crystal  symmetry  system  functional  surface energy [J/m2]
Ir₃RuLi₂  F4̄3m, cubic  (110)-oriented surface  ML-r2SCAN meta-GGA  2.03
α-WLa₂O₆  -  (010)-oriented surface  ML-r2SCAN meta-GGA  0.74
Co₂GeSe  P6̄m2, hexagonal  (112̄2)-oriented surface  ML-r2SCAN+rVV10  1.25
Sc₇HoSe₂  I4/mmm, tetragonal  (001)-oriented surface  ML-r2SCAN meta-GGA  0.89
ZrCe₂Ca₃P₆  C2/m, monoclinic  (111)-oriented surface  ML-r2SCAN meta-GGA  0.93
PbZrO4  P2/c  (12-3) surface  ML-r2SCAN meta-GGA  1.13
Cs2Cu2SnSe4  Ibam  (310) surface  ML-r2SCAN meta-GGA  0.21
Li2TlAlTe4  I-4  (102) surface  ML-r2SCAN meta-GGA  0.34
Sn₇AuAg₁₆Te₈O₁₆  Cm, monoclinic  (101̄)-oriented surface  ML-r2SCAN+rVV10  0.57
GdOF  Pnma, orthorhombic  (101)-oriented surface  ML-r2SCAN+rVV10  1.07
CaNaSi₂O₅F  P1̄, triclinic  (110)-oriented surface  ML-r2SCAN meta-GGA  0.77
Rb3NaI4  R-3m  (11-20) surface  ML-r2SCAN meta-GGA  0.13